{"formula": "SrZn2GaFePd2", "sg": "P4/nmm, no. 129", "xc": "ML-PBEsol", "net magnetization [μ_B/atom]": 0.00}